TaMoSb [P4/nmm], interchange of one Mo atom and one Sb atom, charge: 0
functional: ML-r²SCAN+rVV10
site-exchange energy for two neighboring atoms: 3.1 eV

Si₃C₂N₄ [P6₃/mmc], interchange of one Si atom and one C atom, charge: 0
functional: ML-r²SCAN+rVV10
site-exchange energy for two neighboring atoms: 5.5 eV

Zn₃Mo₂O₉ [Pnma], interchange of one Zn atom and one Mo atom, charge: 0
functional: ML-r2SCAN meta-GGA
site-exchange energy for two neighboring atoms: 4.4 eV

LaPtGa [Pnma], interchange of one Ga atom and one Pt atom, charge: 0
functional: ML-r2SCAN meta-GGA
site-exchange energy for two neighboring atoms: 0.8 eV

YMn8Sn6Ge2Au [P6/mmm], Y and Sn on each other's sites, charge: 0
functional: ML-r2SCAN meta-GGA
site-exchange energy for two neighboring atoms: 1.3 eV

Ca4AlZnCr3Co5 [P4/mmm], Ca and Zn on each other's sites, charge: 0
functional: ML-r2SCAN meta-GGA
site-exchange energy for two neighboring atoms: 1.7 eV

MgNiPdSn [P4̄3m], interchange of one Pd atom and one Sn atom, charge: 0
functional: ML-r2SCAN meta-GGA
site-exchange energy for two neighboring atoms: 1.4 eV

SrPdCl₄ [I4/mcm], interchange of one Pd atom and one Sr atom, charge: 0
functional: ML-r2SCAN meta-GGA
site-exchange energy for two neighboring atoms: 2.4 eV

Rb₂SrAs₂O₇ [P2₁/c], interchange of one Sr atom and one Rb atom, charge: 0
functional: ML-r2SCAN meta-GGA
site-exchange energy for two neighboring atoms: 0.9 eV

Sc₃Ga [P6₃/mmc], interchange of one Ga atom and one Sc atom, charge: 0
functional: ML-r2SCAN meta-GGA
site-exchange energy for two neighboring atoms: 1.8 eV

Cu8Ge [Cmcm], Cu and Ge on each other's sites, charge: 0
functional: ML-r2SCAN meta-GGA
site-exchange energy for two neighboring atoms: 0.0 eV

NbMnGe [P6̄2m], interchange of one Mn atom and one Nb atom, charge: 0
functional: ML-r2SCAN meta-GGA
site-exchange energy for two neighboring atoms: 1.2 eV